In(TeO3)Br (P21/c) by ML-r2SCAN+rVV10 shifted to the HSE06 gap -> lowest photon energy with direct absorption coefficient α_dir ≥ 1 μm⁻¹ 4.3 eV
Cu2ZnFeTe2S2 (C2) by ML-DFT (r2SCAN) -> highest longitudinal piezoelectric constant e 0.1 C/m2